Predictions of a model fitted to DFT for real and hypothetical materials.

With ML-OFR2, we obtain for tetragonal IrNi3 [P4/mmm, No. 123] a magnitude of the spin polarisation of the Fermi-level density of states of 35.3 %. Calculations on Mn4VCrB4 [P1] with ML-DFT-r2SCAN yield a net magnetization of 0.645 Bohr magnetons per atom. Calculations on Hf2TeC3 [Pnma] with ML-DFT-r2SCAN yield an ε″ (interband, 2 eV) of 10.4. Calculations on tetragonal ZnRh4La2Ge3 [P-4m2, No. 115] with ML-DFT-r2SCAN yield an elastic tensor component C11 of 181 GPa. Calculations on tetragonal Ga4Co5Zn [P4/mmm, No. 123] with ML-DFT-r2SCAN yield a 700–1350 nm absorption cross section per volume of a sphere in water in the small-particle limit of 5.38 μm²/μm³. Calculations on tetragonal ordered Zn0.5Mg0.5Se [I-42d, No. 122] with ML-DFT-r2SCAN yield a phonon free energy F_ph(200 K) of 7.2 meV/atom. Calculations on rhombohedral TaLa2SrSi3Ge2 [R3m, No. 160] with ML-DFT-r2SCAN yield an estimated E_g^SOC of 0.00 eV. With ML-r²SCAN+rVV10, we obtain for melt-quenched amorphous SiZnSrOx (Si:Zn:Sr = 88:7:5) (remark: a learned potential made the glass) a mean bond distance of 1.718 Å.